ordered In0.25Ga0.75P in P-43m, cubic, absolute temperature 300 K
functional: ML-DFT-r2SCAN
isotopically pure lattice thermal conductivity: 61 W/(m·K)

ZnAlAsS in R3m, rhombohedral, absolute temperature 300 K
functional: ML-r2SCAN+rVV10
isotopically pure lattice thermal conductivity: 19 W/(m·K)